Machine-learning estimates, not calculations

Within surrogate r2SCAN+rVV10, cubic Cs2GeF6(110) covered by tetragonal Nb5Te4(100) (remark: this method failed a lab check: work of separation) is found to have a work of separation of 0.19 J/m². I4/mmm Gd2BiO2(001) on Pnma IrGe(001) was studied in surrogate r2SCAN+rVV10, where its work of separation equals 2.82 J/m². Within surrogate r2SCAN+rVV10, orthorhombic Ag2GeS3(010) covered by tetragonal CuGaSe2(101) is found to have a work of separation of 0.59 J/m². cubic Ta3Al2C(100) covered by cubic LaSb(100) was studied in surrogate r2SCAN+rVV10, where its work of separation equals 2.06 J/m². rhombohedral Ba2PCl(10-14) covered by trigonal NiTe2(0001) was studied in surrogate r2SCAN+rVV10 (remark: this method failed a lab check: work of separation), where its work of separation equals 0.71 J/m². tetragonal LaOCl(001) covered by cubic Cu3Au(100) was studied in surrogate r2SCAN+rVV10 (remark: this method failed a lab check: work of separation), where its work of separation equals 0.5 J/m². Within surrogate r2SCAN+rVV10, tetragonal SnO(001) covered by hexagonal V2AlC(0001) (remark: this method failed a lab check: work of separation) is found to have a work of separation of 1.81 J/m². Within surrogate r2SCAN+rVV10, Fm-3m Rh2P(111) on P63/mmc Sr(10-11) is found to have a work of separation of 2.14 J/m². zircon-type HfSiO4(100) covered by monoclinic ZnWO4(110) was studied in surrogate r2SCAN+rVV10, where its work of separation equals 0.84 J/m². trigonal MgBe2N2(0001) covered by cuprite Cu2O(111) was studied in surrogate r2SCAN+rVV10, where its work of separation equals 1.54 J/m². Fm-3m LaMg3(110) on F-43m GaP(100) was studied in surrogate r2SCAN+rVV10 (remark: this method failed a lab check: work of separation), where its work of separation equals 2.05 J/m². SiO2(100) (rutile type) with a Co(0001) overlayer was studied in surrogate r2SCAN+rVV10 (remark: this method failed a lab check: a work of adhesion's change between two substrates), where its work of separation equals 0.64 J/m². L12 VIr3(110) covered by orthorhombic Nb2C(011) was studied in surrogate r2SCAN+rVV10, where its work of separation equals 3.98 J/m². trigonal CaSb2O6(11-20) covered by hexagonal ZrNi3(0001) was studied in surrogate r2SCAN+rVV10 (remark: this method failed a lab check: work of separation), where its work of separation equals 3.19 J/m². Within surrogate r2SCAN+rVV10, orthorhombic K2Se3(100) covered by pyrochlore La2Zr2O7(110) is found to have a work of separation of 0.46 J/m². tetragonal CoSn2(101) covered by cubic Yb(111) was studied in surrogate r2SCAN+rVV10, where its work of separation equals 2.04 J/m².